Surrogate-model predictions for possibly hypothetical materials (not calculations):

At the ML model of a dielectric-dependent hybrid + SOC level, the β-(InxGa1−x)2O3 (x = 0.25)/β-Al1.25In0.5Ga0.25O3 interface (substrate: β-Ga2O3(010)) (remark: this method failed a lab check) shows a valence band step from the second layer to the first layer of 0.18 eV.

At the ML model of a dielectric-dependent hybrid + SOC level, the BaTiO3/LaAlxSc1−xO3 (x = 0.5) interface (substrate: SrZr0.5Hf0.5O3(001)) (remark: this method failed a lab check) shows a valence band step from the second layer to the first layer of 0.38 eV.

According to an ML model of a dielectric-dependent hybrid + SOC, the BaxPb1−xTiO3 (x = 0.5)/LaYO3 interface (substrate: SrTiO3(001)) (remark: this method failed a lab check) has a valence band step from the second layer to the first layer of 0.95 eV.

According to an ML model of a dielectric-dependent hybrid + SOC, the β-(AlxIn1−x)2O3 (x = 0.75)/β-(AlxGa1−x)2O3 (x = 0.25) interface (substrate: β-Ga2O3(−201)) (remark: this method failed a lab check) has a valence band step from the second layer to the first layer of -0.03 eV.

According to an ML model of a dielectric-dependent hybrid + SOC, AgSbO3/CaZrO3 on BiYO3(001) (remark: this method failed a lab check) has a valence band step from the second layer to the first layer of 0.99 eV.

At the ML model of a dielectric-dependent hybrid + SOC level, LaSc0.25Y0.75O3/SrTiO3 on LaAl0.5Sc0.5O3(001) (remark: this method failed a lab check) shows a valence band step from the second layer to the first layer of -0.24 eV.

At the ML model of a dielectric-dependent hybrid + SOC level, the AgNbO3/CaZrO3 interface (substrate: K0.5Ag0.5Ta0.75Sb0.25O3(001)) (remark: this method failed a lab check) shows a valence band step from the second layer to the first layer of 1.23 eV.

According to an ML model of a dielectric-dependent hybrid + SOC, the Sr0.5Pb0.5Zr0.5Sn0.5O3/SrSnxTi1−xO3 (x = 0.75) interface (substrate: SrSn0.75Ti0.25O3(001)) (remark: this method failed a lab check) has a valence band step from the second layer to the first layer of 1.07 eV.